Pmmn Cu3Ge(001) on P42/nmc HfO2(001) by ML-r2SCAN+rVV10 (remark: this method failed a lab check) → work of separation per unit area 0.7 J m-2
copper gallium diselenide (110) covered by aluminum fluoride (01$\bar{1}$2) by ML-r2SCAN+rVV10 (remark: this method failed a lab check) → work of separation per unit area 0.4 J m-2
Fm-3m LaBi(100) on Pnma SrGd2O4(100) by ML-r2SCAN+rVV10 (remark: this method failed a lab check) → work of separation per unit area 0.8 J m-2
silver gallium telluride (110) covered by ZrRu(111) by ML-r2SCAN+rVV10 (remark: this method failed a lab check) → work of separation per unit area 2.6 J m-2